formula; space group; theory; shear modulus [GPa]
Rb4U3Mo3Pb2O24; P-4m2; ML-r2SCAN; 24.8